Machine-learning estimates, not calculations

When N on C's site next to Ti on C's site in C [Fd-3m] is calculated with estimated HSE06 hybrid DFT (remark: shallow levels aren't counted), the E(0/1+) - E$_{VBM}$ is 3.15 eV.
We ran ML-estimated HSE06 hybrid DFT on a nearest-neighbor B$_\text{Be}$–In$_\text{Be}$ pair in wurtzite beryllium monoxide [#186] and found that its complex binding energy for Fermi level in the middle of the gap (energy cost of separating the pair) is -0.5 eV.
We ran ML-HSE06 hybrid DFT on Te on O's site next to interstitial F in HfO2 [Pca21] and found that its complex binding energy for Te$_\text{O}$ (q = +4) + F$_\text{i}$ (q = +1) -> (Te$_\text{O}$-F$_\text{i}$) (q = +5) (energy cost of separating the pair) is 2.21 eV.
We ran ML-predicted HSE06 hybrid DFT on a nearest-neighbor Cl$_\text{O}$–Li$_\text{Y}$ pair in cubic yttrium sesquioxide [#206] (remark: shallow levels aren't counted) and found that its E(1-/1+) - E$_{VBM}$ is 1.28 eV.